{"compound": "EuHO5Se", "space_group": "P2_1/c", "method": "ML-r2SCAN and HSE06", "ionic permittivity": 6.3}
{"compound": "Sr6Co(CN2)2N3", "space_group": "P21212", "method": "ML-r2SCAN and PBEsol+U", "ionic permittivity": 9.6}
{"compound": "Mg2N8Si5", "space_group": "Cc", "method": "ML-r²SCAN", "ionic permittivity": 5.7}
{"compound": "Ba3NiO9Sn2", "space_group": "P6_3cm", "method": "ML-r2SCAN+U and PBEsol+U", "ionic permittivity": 15.0}
{"compound": "Fe8O36Se7Te", "space_group": "P2/m", "method": "ML-r2SCAN and r2SCAN+rVV10", "ionic permittivity": 7.3}
{"compound": "NbO6PSr", "space_group": "P312", "method": "ML-r²SCAN", "ionic permittivity": 12.4}
{"compound": "BiF7Ga2O", "space_group": "Imm2", "method": "ML-r2SCAN and HSE06", "ionic permittivity": 6.8}
{"compound": "barium bismuth tantalate", "space_group": "Cmc2_1", "method": "ML-r2SCAN and r2SCAN+rVV10", "ionic permittivity": 65}
{"compound": "Ho2(SeO3)3", "space_group": "Pnma", "method": "ML-r²SCAN", "ionic permittivity": 5.9}
{"compound": "As3CaCsO9", "space_group": "P-6c2", "method": "ML-r²SCAN", "ionic permittivity": 3.76}
{"compound": "Ag(BrH3)Cl3", "space_group": "C2/m", "method": "ML-r2SCAN and r2SCAN+rVV10", "ionic permittivity": 2.94}
{"compound": "Li3Ni3O13P3Pb", "space_group": "P2_1", "method": "ML-r²SCAN", "ionic permittivity": 8.5}
{"compound": "barium platinate", "space_group": "Cmcm", "method": "ML-r²SCAN", "ionic permittivity": 7.1}
{"compound": "CN3Ta", "space_group": "P6_3/m", "method": "ML-r²SCAN", "ionic permittivity": 16.2}
{"compound": "AgInSiTe4", "space_group": "I-4", "method": "ML-r2SCAN and r2SCAN+rVV10", "ionic permittivity": 2.44}
{"compound": "BInS3", "space_group": "Cm", "method": "ML-r2SCAN and r2SCAN+rVV10", "ionic permittivity": 6.2}
{"compound": "AsCs3F4FeSr", "space_group": "P2_1/m", "method": "ML-r2SCAN and PBEsol+U", "ionic permittivity": 6.4}
{"compound": "CdSeTeZn", "space_group": "R3m", "method": "ML-r2SCAN and r2SCAN+rVV10", "ionic permittivity": 3.05}
{"compound": "K2S8SnY2Zr", "space_group": "P-1", "method": "ML-r2SCAN and r2SCAN+rVV10", "ionic permittivity": 6.9}
{"compound": "SrAg2TiF8", "space_group": "P2/m", "method": "ML-r2SCAN+rVV10 and HSE06", "ionic permittivity": 7.0}
{"compound": "Br5In4K", "space_group": "I4/m", "method": "ML-r2SCAN and r2SCAN+rVV10", "ionic permittivity": 22.9}
{"compound": "CuGaGeTe4", "space_group": "I-4", "method": "ML-r2SCAN and r2SCAN+rVV10", "ionic permittivity": 2.04}
{"compound": "AgI3K2", "space_group": "Pnma", "method": "ML-r2SCAN and r2SCAN+rVV10", "ionic permittivity": 2.68}
{"compound": "Cd2N8Si5", "space_group": "Cc", "method": "ML-r²SCAN", "ionic permittivity": 5.6}
{"compound": "GeLiO5Sb", "space_group": "P-1", "method": "ML-r2SCAN+U and HSE06", "ionic permittivity": 6.2}
{"compound": "Cd2GeP4Sn", "space_group": "I-4", "method": "ML-r²SCAN", "ionic permittivity": 2.55}
{"compound": "BiCa4NPo", "space_group": "Cmcm", "method": "ML-r2SCAN and r2SCAN+rVV10", "ionic permittivity": 10.1}
{"compound": "HfO9Rb2Si3", "space_group": "P6_3/m", "method": "ML-r²SCAN", "ionic permittivity": 5.0}
{"compound": "BaHgTe2", "space_group": "I-42d", "method": "ML-r2SCAN and r2SCAN+rVV10", "ionic permittivity": 12.2}
{"compound": "beryllium selenate", "space_group": "P-1", "method": "ML-r2SCAN and r2SCAN+rVV10", "ionic permittivity": 2.23}
{"compound": "LaO9Ti4", "space_group": "P1", "method": "ML-r2SCAN and PBEsol+U", "ionic permittivity": 28.9}